Surrogate-model predictions

alpha-quartz SiO2, Sc on Si's site next to a vacancy of O by ML-estimated HSE06 -> fixed-charge binding energy (q = -1) 0.4 eV
zinc-blende GaAs, indium at a gallium site beside bromine replacing an arsenic atom by surrogate HSE06 -> binding energy (positive if they attract) (Br_As(+2) + In_Ga(0) → Br_As–In_Ga(+2)) 0.09 eV
MgO, +2 state of interstitial Re, rock-salt by ML-estimated r2SCAN -> migration energy 1.23 eV
4H-SiC, nearest-neighbour pair of the Zn_Si substitutional defect and the Cu interstitial by ML-estimated HSE06 -> fixed-charge binding energy (q = 0) 1.22 eV
sinoite (Si2N2O), Se on N's site next to interstitial Cr by ML-HSE06 (remark: shallow levels aren't counted) -> +1/-1 level, VBM-referenced 4.73 eV
β-Ga2O3, Ca on Ga's site next to interstitial Cl by ML-estimated HSE06 -> binding energy of the complex formed via Ca_Ga(-1) + Cl_i(0) → Ca_Ga–Cl_i(-1) 0.48 eV
AlAs (F-43m), -2 state of the interstitial S atom, zinc-blende by ML-r2SCAN -> hopping barrier for long-range diffusion 1.25 eV
fluorite CaF2, -3 state of the K_Ca-V_Ca pair by estimated HSE06 -> hopping barrier for long-range diffusion 2.31 eV
zinc-blende GaP (F-43m), first-neighbour pair formed by Sr at a site normally held by Ga and an interstitial Be atom by ML-HSE06 (remark: shallow levels aren't counted) -> (+1/-1) level measured from the valence band maximum 1.79 eV
C (Fd-3m), nearest-neighbour configuration of Mg occupying one C site and the Cu_i defect by surrogate HSE06 -> binding energy with the Fermi level at mid-gap 3.72 eV
2H-MoS2, complex of arsenic replacing a sulfur atom and a C_i interstitial by ML-estimated HSE06 -> energy lowering upon pairing, As_S(-1) + C_i(+1) → As_S–C_i(0) 1.04 eV
HfO2 (Pca21), extra Ni atom between lattice sites paired with an extra Mn atom between lattice sites at nearest-neighbour distance by estimated HSE06 -> E_B (neutral) 0.47 eV